{"compound": "monoclinic GdTh₇Zr₁₂In₄", "space_group": "#15", "method": "ML-r2SCAN meta-GGA", "worst-axis ρ_0λ [×10⁻¹⁶ Ω m²]": 30}
{"compound": "monoclinic Tm₈Rh₅C₁₂", "space_group": "#12", "method": "ML-r2SCAN meta-GGA", "worst-axis ρ_0λ [×10⁻¹⁶ Ω m²]": 81}
{"compound": "monoclinic Nb₃MgPd", "space_group": "#12", "method": "ML-r2SCAN meta-GGA", "worst-axis ρ_0λ [×10⁻¹⁶ Ω m²]": 21}
{"compound": "orthorhombic Li₃Zn₃Mg₂", "space_group": "#63", "method": "ML-r2SCAN meta-GGA", "worst-axis ρ_0λ [×10⁻¹⁶ Ω m²]": 15}
{"compound": "tetragonal Ca₅BiCu₄", "space_group": "#123", "method": "ML-r2SCAN meta-GGA", "worst-axis ρ_0λ [×10⁻¹⁶ Ω m²]": 28}
{"compound": "trigonal PrMgPd₂Ge₂", "space_group": "#164", "method": "ML-r2SCAN meta-GGA", "worst-axis ρ_0λ [×10⁻¹⁶ Ω m²]": 16}
{"compound": "Sr2CoPt4Sn3", "space_group": "P-4m2", "method": "ML-r2SCAN meta-GGA", "worst-axis ρ_0λ [×10⁻¹⁶ Ω m²]": 48}
{"compound": "orthorhombic Ir₃Pd₅", "space_group": "#65", "method": "ML-r2SCAN meta-GGA", "worst-axis ρ_0λ [×10⁻¹⁶ Ω m²]": 8}